Machine-learning estimates, not calculations

Formula	Symmetry	System	Theory	Remark	Result
cubic In2O3	-	pair made of the beryllium interstitial and beryllium replacing indium (Be_{i}–Be_{In})	surrogate HSE06 hybrid DFT	-	E_b (positive = bound) for Fermi level at the host's own trapped hole's level 0.17 eV
zinc-blende GaP	F-43m	P on Ga's site next to Sn on Ga's site	ML-estimated HSE06 hybrid DFT	-	E_b (positive = bound) for (P_{Ga}-Sn_{Ga})^+1 from P_{Ga}^0 + Sn_{Ga}^+1 0.23 eV
tungstenite (WS2)	P6_3/mmc	pair made of titanium replacing tungsten and carbon replacing sulfur (TiW–CS)	ML-estimated HSE06 hybrid DFT	-	E_b (positive = bound) for n-type limit, E_F = E_c -1.15 eV
4H-SiC	-	pair made of yttrium replacing silicon and antisite silicon on the carbon sublattice (YSi–SiC)	ML-HSE06 hybrid DFT	-	E_b (positive = bound) for (Si_{C}-Y_{Si})^+1 from Si_{C}^+1 + Y_{Si}^0 1.28 eV
beta-Ga2O3	-	pair made of molybdenum replacing gallium and magnesium replacing gallium (MoGa–MgGa)	estimated HSE06 hybrid DFT	shallow levels aren't counted	acceptor level (0/-1) above E_v 3.6 eV
diamond cubic Si	Fd-3m	P on Si's site next to interstitial Cr	estimated HSE06 hybrid DFT	-	E_b (positive = bound) for (P_{Si}-Cr_{i})^0 from P_{Si}^+1 + Cr_{i}^0 + e⁻ 0.16 eV
GaN	-	Sn_{i} migration, net charge 0	estimated r2SCAN meta-GGA	-	migration barrier 1.28 eV
zinc-blende Si0.5Ge0.5	F-43m	pair made of phosphorus replacing silicon and gold replacing germanium (PSi–AuGe), an ordered alloy	surrogate HSE06 hybrid DFT	shallow levels aren't counted	acceptor level (0/-1) below E_c 0.43 eV
anatase TiO2	I41/amd	Ca on Ti's site next to La on Ti's site	surrogate HSE06 hybrid DFT	-	E_b (positive = bound) for E_F = E_v + E_g/2 -0.18 eV
m-ZrO2	-	pair made of zinc replacing zirconium and lanthanum replacing zirconium (ZnZr–LaZr)	ML-estimated HSE06 hybrid DFT	-	E_b (positive = bound) for E_F = E_v + E_g/2 0.01 eV
GaAs	-	pair made of boron replacing gallium and silver replacing gallium (BGa–AgGa)	surrogate HSE06 hybrid DFT	shallow levels aren't counted	acceptor level (0/-1) above E_v 0.21 eV
ordered Hf0.5Zr0.5O2	Pc	pair made of scandium replacing zirconium and nitrogen replacing oxygen (ScZr–NO), an ordered alloy	estimated HSE06 hybrid DFT	shallow levels aren't counted	donor level (+1/0) above E_v 2.07 eV